Learned estimates of DFT results for possibly hypothetical materials

ML-r2SCAN meta-GGA predicts that HfGeInN (P-3m1, #164) has a permittivity at 633 nm (ε2) of 21.8.
ML-r2SCAN meta-GGA gives Ti$_{2}$Sn$_{3}$Sc (P-62m, #189) a permittivity at 633 nm (ε2) of 19.7.
ML-r2SCAN meta-GGA gives InHf$_{2}$ (I4/mmm, #139) a permittivity at 633 nm (ε2) of 20.8.
ML-r2SCAN meta-GGA gives Zr3OsN2 (Pmmn) a permittivity at 633 nm (ε2) of 16.3.
ML-r2SCAN+rVV10 gives CuY$_{2}$Sb (P6$_{3}$/mmc, #194) a permittivity at 633 nm (ε2) of 10.2.
ML-r2SCAN meta-GGA gives BiSnAu$_{4}$La$_{2}$ (P-3m1, #164) a permittivity at 633 nm (ε2) of 16.3.
ML-r2SCAN meta-GGA gives Mg$_{2}$Sc$_{2}$Y$_{3}$ (Cmmm, #65) a permittivity at 633 nm (ε2) of 16.0.
ML-r2SCAN meta-GGA gives Zr$_{4}$Th$_{7}$LaBa$_{4}$Si$_{4}$ (P6$_{3}$/mmc, #194) a permittivity at 633 nm (ε2) of 22.5.
ML-r2SCAN meta-GGA gives PdCa$_{2}$Ge$_{3}$ (Fmmm, #69) a permittivity at 633 nm (ε2) of 13.2.
ML-r2SCAN meta-GGA predicts that Nb$_{4}$GeMo$_{3}$ (P4/mmm, #123) has a permittivity at 633 nm (ε2) of 31.5.
ML-r2SCAN meta-GGA predicts that FePt9In2 (P4/mmm) has a permittivity at 633 nm (ε2) of 37.4.
ML-r2SCAN meta-GGA gives In$_{8}$V (I4/mmm, #139) a permittivity at 633 nm (ε2) of 31.0.
ML-r2SCAN meta-GGA predicts that Ni2Al (P4/nmm) has a permittivity at 633 nm (ε2) of 17.6.
ML-r2SCAN meta-GGA gives Ga$_{2}$In$_{2}$Ag (Ibam, #72) a permittivity at 633 nm (ε2) of 25.9.
ML-r2SCAN meta-GGA predicts that Ba$_{2}$GePt$_{4}$Al$_{3}$ (P-4m2, #115) has a permittivity at 633 nm (ε2) of 14.6.
ML-r2SCAN meta-GGA predicts that Rh$_{2}$Ga$_{3}$NiY$_{3}$ (P-62m, #189) has a permittivity at 633 nm (ε2) of 17.4.